trigonal Nb3TeBr7 in No. 156
functional: ML-r²SCAN+rVV10 and r²SCAN
largest clamped film e31f: 0.151 C/m²

rhombohedral Be4LiP3 in No. 166
functional: ML-r²SCAN+rVV10 and r²SCAN
mean longitudinal polar phonon: 54.2 meV

rhombohedral PbSc2O4 in No. 160
functional: ML-r²SCAN+U
volume: 13.9 Å³/atom

monoclinic Sr2GeC2 in No. 14
functional: ML-r²SCAN+rVV10
predicted least direct gap slope with log volume: -0.83 eV

tetragonal Ta2Co2Pr in No. 139
functional: ML-DFT (r2SCAN)
interband ε2 (1.5 eV): 24.0

triclinic Fe23O25 in No. 2
functional: ML-r²SCAN+U
universal anisotropy index: 0.133

hexagonal TaYB4 in No. 191
functional: ML-DFT (r2SCAN)
Debye temperature: 789 K

orthorhombic BaNiSe2O6 in No. 36, for T = 300 K
functional: ML-r²SCAN+U
median speed (heat carriers): 2.03 km/s